Machine-learning estimates, not calculations

estimated r2SCAN+rVV10 predicts that orthorhombic Ru4Si3 (001)/orthorhombic CaNb2O4 (010) (remark: this method failed a lab check: work of separation) has a separation work of 1.38 J/m².

estimated r2SCAN+rVV10 gives orthorhombic Ca2SnO4 (010)/cubic GaP (110) a separation work of 0.92 J/m².

estimated r2SCAN+rVV10 predicts that monoclinic Co2Al9 (101)/hexagonal GaS (0001) (remark: this method failed a lab check: work of separation) has a separation work of 0.68 J/m².

estimated r2SCAN+rVV10 gives orthorhombic Ag2SO4 (011)/orthorhombic CaZrO3 (010) a separation work of 1.19 J/m².

estimated r2SCAN+rVV10 predicts that Cmcm TiSi2(010) on R-3m BaGeF6(11-20) (remark: this method failed a lab check: work of separation) has a separation work of 0.93 J/m².

estimated r2SCAN+rVV10 predicts that P4/nmm Ta2Se(001) on Pm-3m VTc(100) has a separation work of 2.04 J/m².

estimated r2SCAN+rVV10 gives Cmcm HfTe5(010) on I41md TaP(101) a separation work of 0.79 J/m².

estimated r2SCAN+rVV10 gives hexagonal Pd2Ge (11-21)/hexagonal WN (0001) a separation work of 4.34 J/m².

estimated r2SCAN+rVV10 predicts that D019 Ti3Al (20-21)/hexagonal Ta2AlC (0001) has a separation work of 5.12 J/m².

estimated r2SCAN+rVV10 gives Fm-3m Pd(111) on R-3m Bi2GeTe4(0001) (remark: this method failed a lab check: work of separation) a separation work of 1.63 J/m².

estimated r2SCAN+rVV10 gives B2 YbIn (110)/tetragonal Sr2TiO4 (001) (remark: this method failed a lab check: work of separation) a separation work of 0.84 J/m².

estimated r2SCAN+rVV10 predicts that orthorhombic BiTi8O7 (010)/trigonal Mg3Nb6O11 (10-10) (remark: this method failed a lab check: work of separation) has a separation work of 1.77 J/m².

estimated r2SCAN+rVV10 gives hexagonal AlN (0001)A/rhombohedral CrCl3 (0001) a separation work of 0.35 J/m².

estimated r2SCAN+rVV10 gives R-3m RbSmS2(10-14) on P21/m ZrS3(001) a separation work of 0.31 J/m².

estimated r2SCAN+rVV10 gives hexagonal MgB2 (0001)/tetragonal NbAs (101) a separation work of 3.59 J/m².

estimated r2SCAN+rVV10 predicts that hexagonal Ti (0001)/hexagonal TaSi2 (0001) has a separation work of 4.84 J/m².

estimated r2SCAN+rVV10 predicts that tetragonal Ba2ZrO4 (001)/orthorhombic YF3 (010) has a separation work of 0.41 J/m².

estimated r2SCAN+rVV10 gives orthorhombic Pt2Ge3 (100)/cubic YMg (111) a separation work of 3.47 J/m².

estimated r2SCAN+rVV10 predicts that tetragonal Zr2Si (101)/orthorhombic Pt2Ge3 (100) has a separation work of 3.75 J/m².

estimated r2SCAN+rVV10 predicts that α-Ti3AlC2 (0001)/hexagonal Zr (10-11) has a separation work of 3.62 J/m².

estimated r2SCAN+rVV10 predicts that I4/m Ti5Te4(110) on C2/c Nb2O5(100) (remark: this method failed a lab check: work of separation) has a separation work of 0.8 J/m².

estimated r2SCAN+rVV10 predicts that cubic Sc3InN (110)/tetragonal Nb5Te4 (110) has a separation work of 1.42 J/m².

estimated r2SCAN+rVV10 gives cubic LaRh2 (100)/hexagonal HfB2 (0001) a separation work of 4.71 J/m².

estimated r2SCAN+rVV10 predicts that cubic LaP (100)/orthorhombic SrCaGe (100) has a separation work of 0.8 J/m².

estimated r2SCAN+rVV10 gives B2 ThTe (110)/full-Heusler Co2FeGa (100) a separation work of 2.97 J/m².

estimated r2SCAN+rVV10 gives ε-Ni3N (0001)/trigonal SrZn2P2 (0001) (remark: this method failed a lab check: work of separation) a separation work of 2.43 J/m².

estimated r2SCAN+rVV10 predicts that hexagonal Zr (0001)/tetragonal BiOF (001) (remark: this method failed a lab check: work of separation) has a separation work of 2.73 J/m².

estimated r2SCAN+rVV10 gives Fm-3m Co2MnGa(110) on R-3m KTbS2(10-14) (remark: this method failed a lab check: work of separation) a separation work of 1.31 J/m².

estimated r2SCAN+rVV10 predicts that orthorhombic Hf3AlN (001)/Cu3Au-type NbIr3 (111) has a separation work of 4.54 J/m².

estimated r2SCAN+rVV10 gives tetragonal TaMoN (001)/pyrochlore Gd2Ti2O7 (100) (remark: this method failed a lab check: work of separation) a separation work of 1.6 J/m².

estimated r2SCAN+rVV10 predicts that P21/m ZrTe3(001) on P63/mmc Nd(0001) has a separation work of 1.79 J/m².

estimated r2SCAN+rVV10 gives hexagonal NdGa2 (10-12)/defect chalcopyrite ZnIn2Te4 (100) (remark: this method failed a lab check: work of separation) a separation work of 1.39 J/m².